These calculated values have been blurred a little, so none is exact

Crystal	Space group	System	Method	Result
α-Al2O3	R-3c	La on Al's site next to Ti on Al's site	approximate HSE06	stabilization energy of the pair in La_Al(+1) + Ti_Al(+1) → La_Al–Ti_Al(+2) -0.04 eV
wurtzite GaN	-	substitutional sulfur on the nitrogen sublattice next to interstitial nitrogen	approximate HSE06	binding energy (positive if they attract) (S_N(+1) + N_i(0) → S_N–N_i(+1)) -0.65 eV
monoclinic ZrO2	P21/c	C_O-Sc_Zr complex	approximate HSE06	stabilization energy of the pair in C_O(-2) + Sc_Zr(-1) → C_O–Sc_Zr(-3) -0.92 eV
monoclinic HfO2	-	first-neighbour pair formed by a vacant O site and Ba substituting for Hf	approximate HSE06	binding energy (positive if they attract) (Ba_Hf(-2) + v_O(0) → Ba_Hf–v_O(-2)) 0.21 eV